Machine-learning estimates, not calculations

estimated r2SCAN+rVV10 run on Pcca BiGaO3(100) on Pna21 CdP2(010) finished: work of separation = 0.67 J/m²
estimated r2SCAN+rVV10 run on Fm-3m PtSn2(111) on I4/mmm In(110) finished: work of separation = 1.09 J/m²
estimated r2SCAN+rVV10 run on P63/mmc AuSn(10-11) on Fm-3m Co2MnSn(100) finished: work of separation = 2.89 J/m²
estimated r2SCAN+rVV10 run on film of A15 Nb3Au(111) on cubic PrN(100) (remark: this method failed a lab check: work of separation) finished: work of separation = 2.51 J/m²
estimated r2SCAN+rVV10 run on film of cubic ScB12(100) on C15 HfMo2(110) finished: work of separation = 5.42 J/m²
estimated r2SCAN+rVV10 run on Pt(111)/Al-terminated Ti2AlC(0001) (211 MAX structure) (remark: this method has passed no lab check, and failed one on pairs that react) finished: work of separation = 4.92 J/m²
estimated r2SCAN+rVV10 run on C2/m TiO(20-1) on Cmcm YGe(010) finished: work of separation = 2.36 J/m²
estimated r2SCAN+rVV10 run on film of hexagonal Mg(10-11) on hexagonal Pd2Si(10-10) finished: work of separation = 2.64 J/m²